Surrogate-model predictions

ML-estimated HSE06 run on HfO2 in Pca21, interstitial Ni atom in the first coordination shell of substitutional B on the Hf site finished: binding energy for B_Hf(-1) + Ni_i(+2) → B_Hf–Ni_i(+1) = 2.07 eV